{"formula": "Ca3OS2", "sg": "P-3m1", "xc": "ML-hybrid DFT (HSE06)", "αel [Å³ per formula unit]": 14.3}
{"formula": "monoclinic Ba6 Ga1 P1 S10 Se3", "sg": "P2", "xc": "ML-r²SCAN and r²SCAN+rVV10", "αel [Å³ per formula unit]": 75}
{"formula": "triclinic Cs1 Li6 O6 Ta1", "sg": "P1", "xc": "ML-DFT (r2SCAN)", "αel [Å³ per formula unit]": 16.0}
{"formula": "La4RhC2Br7", "sg": "P-1", "xc": "ML-hybrid DFT (HSE06)", "αel [Å³ per formula unit]": 56.3}
{"formula": "orthorhombic Ga3 N4 Sc1", "sg": "Cmc21", "xc": "ML-DFT (r2SCAN)", "αel [Å³ per formula unit]": 14.0}
{"formula": "Rb4FeO3", "sg": "P-1", "xc": "ML-r²SCAN+U+rVV10 and HSE06", "αel [Å³ per formula unit]": 17.8}
{"formula": "monoclinic Ba1 Co1 Cr2 O8", "sg": "C2/m", "xc": "ML-hybrid DFT (HSE06)", "αel [Å³ per formula unit]": 20.7}
{"formula": "hexagonal Al6 F3 O15 Zn5", "sg": "P63/m", "xc": "ML-DFT (r2SCAN)", "αel [Å³ per formula unit]": 30.9}
{"formula": "trigonal F6 Ni1 Sn1 Zn1", "sg": "P312", "xc": "ML-r²SCAN+U+rVV10 and HSE06", "αel [Å³ per formula unit]": 10.6}
{"formula": "trigonal Ag1 C2 K1 N2", "sg": "P-31c", "xc": "ML-DFT (r2SCAN)", "αel [Å³ per formula unit]": 11.8}
{"formula": "orthorhombic Cs1 Ho1 S4 Si1", "sg": "P212121", "xc": "ML-hybrid DFT (HSE06)", "αel [Å³ per formula unit]": 22.6}
{"formula": "monoclinic O13 Rb2 Sn6", "sg": "C2/m", "xc": "ML-DFT (r2SCAN)", "αel [Å³ per formula unit]": 35.6}
{"formula": "monoclinic Ag2 Ba2 F2 Se1 Te1", "sg": "P21", "xc": "ML-hybrid DFT (HSE06)", "αel [Å³ per formula unit]": 26.1}
{"formula": "triclinic Al1 Cs1 F12 Rb2 Sc2", "sg": "P-1", "xc": "ML-hybrid DFT (HSE06)", "αel [Å³ per formula unit]": 18.1}
{"formula": "trigonal Ga1 O3 Si1", "sg": "P-31m", "xc": "ML-r²SCAN and r²SCAN+rVV10", "αel [Å³ per formula unit]": 5.86}
{"formula": "orthorhombic Cu2 Ge1 O4", "sg": "Pbam", "xc": "ML-r²SCAN+U and HSE06", "αel [Å³ per formula unit]": 8.8}
{"formula": "monoclinic Ag1 F6 Mg1 Ni1", "sg": "C2/c", "xc": "ML-hybrid DFT (HSE06)", "αel [Å³ per formula unit]": 9.9}
{"formula": "monoclinic Cr1 F16 Mn1 Mo2 Sc1", "sg": "P21/c", "xc": "ML-hybrid DFT (HSE06)", "αel [Å³ per formula unit]": 23.5}
{"formula": "tetragonal Cd4 Cl6 O1", "sg": "P42/nmc", "xc": "ML-DFT (r2SCAN)", "αel [Å³ per formula unit]": 27.8}
{"formula": "cubic P1 Rh1 S1", "sg": "P213", "xc": "ML-DFT (r2SCAN)", "αel [Å³ per formula unit]": 9.0}
{"formula": "rhombohedral Ir2 Mg1 O12 Sr7", "sg": "R32", "xc": "ML-hybrid DFT (HSE06)", "αel [Å³ per formula unit]": 39.5}
{"formula": "orthorhombic O1 P4 Se6", "sg": "Pnnm", "xc": "ML-hybrid DFT (HSE06)", "αel [Å³ per formula unit]": 45.1}
{"formula": "triclinic In1 Mg2 O6 W1", "sg": "P1", "xc": "ML-hybrid DFT (HSE06)", "αel [Å³ per formula unit]": 13.6}
{"formula": "ZrCl4", "sg": "P2/c", "xc": "ML-r²SCAN+rVV10 and HSE06", "αel [Å³ per formula unit]": 13.9}